| Formula | Method | Remark | Threshold voltage shift [V] |
|---|---|---|---|
| amorphous SiO2/HfO2 with a mixed-oxide dipole layer (75% C, 25% La) | ML-r2SCAN | a learned potential made the glass; this method failed a lab check; the HfO2 is largely crystalline | -0.66 |
| amorphous SiO2/HfO2 with a mixed-oxide dipole layer (75% Dy, 25% C) | ML-r2SCAN | a learned potential made the glass; this method failed a lab check; the HfO2 is largely crystalline | -0.38 |
| amorphous SiO2/HfO2 with a mixed-oxide dipole layer (75% Ho, 25% Th) | ML-r2SCAN | a learned potential made the glass; this method failed a lab check; the HfO2 is largely crystalline | -0.34 |
| amorphous SiO2/HfO2 with a mixed-oxide dipole layer (50% Cs, 50% La) | ML-r2SCAN | a learned potential made the glass; this method failed a lab check; the HfO2 is largely crystalline | -1.35 |
| amorphous SiO2/HfO2 with a mixed-oxide dipole layer (50% Sn, 50% Zr) | ML-r2SCAN | a learned potential made the glass; this method failed a lab check; the HfO2 is largely crystalline | -0.10 |
| amorphous SiO2/HfO2 with a mixed-oxide dipole layer (50% Ge, 50% Na) | ML-r2SCAN | a learned potential made the glass; this method failed a lab check; the HfO2 is largely crystalline | -0.87 |
| amorphous SiO2/HfO2 with an oxide layer of 50% Bi and 50% Sn, at 3.6×10¹⁴ cations/cm² | ML-r2SCAN | a learned potential made the glass; this method failed a lab check; the HfO2 is largely crystalline | -0.37 |
| amorphous SiO2/HfO2 with an oxide layer of 75% Rb and 25% Nb | ML-r2SCAN | a learned potential made the glass; this method failed a lab check; the HfO2 is largely crystalline | -1.65 |
| amorphous SiO2/HfO2 with a mixed-oxide dipole layer (75% Ce, 25% Li) | ML-r2SCAN | a learned potential made the glass; this method failed a lab check; the HfO2 is largely crystalline | -0.61 |
| amorphous SiO2/HfO2 with a mixed-oxide dipole layer (75% Pa, 25% Mg) | ML-r2SCAN | a learned potential made the glass; this method failed a lab check; the HfO2 is largely crystalline | -0.20 |
| amorphous SiO2/HfO2 with an oxide layer of Nd | ML-r2SCAN | a learned potential made the glass; this method failed a lab check; the HfO2 is largely crystalline | -0.57 |
| amorphous SiO2/HfO2 with a mixed-oxide dipole layer (75% Ca, 25% Ge) | ML-r2SCAN | a learned potential made the glass; this method failed a lab check; the HfO2 is largely crystalline | -0.69 |